# Learned estimates of DFT results for known or invented materials (not first-principles results)

Within ML-HSE, ZnB2Se4 (I-42m) is found to have a predicted Eg of 2.65 eV.
LiSr3AlAs2Se2 (P2/m) was studied in ML-G0W0 with spin-orbit coupling, where its predicted Eg equals 2.11 eV.
Within ML-HSE, CTAS (Ca3Al3Si2TaO14) is found to have a predicted Eg of 6.31 eV.
ThAsS (P4/nmm) was studied in ML-HSE, where its predicted Eg equals 0.00 eV.
Within ML-DD-r2SCANH with spin-orbit coupling, LiCr5S8 (Cm) is found to have a predicted Eg of 1.89 eV.
Sb(SO4)F3 (P213) was studied in ML-HSE, where its predicted Eg equals 5.40 eV.
Within ML-GW (G0W0@r2SCAN), Tl2ZrO3 (Pnma) is found to have a predicted Eg of 3.03 eV.
Within ML-HSE, Sb6Zn2Re8O27 (C2) is found to have a predicted Eg of 1.34 eV.
BaCaAlBiSe5 (Pnma) was studied in ML-HSE, where its predicted Eg equals 2.51 eV.
Zn2EuV2O8 (R-3m) was studied in ML-HSE, where its predicted Eg equals 1.27 eV.
Tl2Ca3Br8 (C2/m) was studied in ML-HSE, where its predicted Eg equals 5.03 eV.
Within ML-HSE, Sc6Ta4SO18 (Cm) is found to have a predicted Eg of 3.56 eV.
Bi2Si2O7 (P-1) was studied in ML-GW (G0W0@r2SCAN), where its predicted Eg equals 5.25 eV.
Within ML-HSE, NbCaF6 (P2/c) is found to have a predicted Eg of 2.29 eV.
Within ML-HSE, BaAgAlF6 (P-31c) is found to have a predicted Eg of 5.12 eV.
Ba3Ra3Te2Se2S2 (P-3m1) was studied in ML-HSE, where its predicted Eg equals 2.63 eV.